Estimates for ideal, clean interfaces

{"formula": "Pm-3m KMgF3(110) on Cmce BaSiN2(010)", "xc": "estimated r²SCAN+rVV10", "work per unit area to separate the interface into two free surfaces [J m-2]": 0.45}
{"formula": "tetragonal MoO₂(101) covered by B2 TiTc(111)", "xc": "estimated r²SCAN+rVV10", "work per unit area to separate the interface into two free surfaces [J m-2]": 4.08}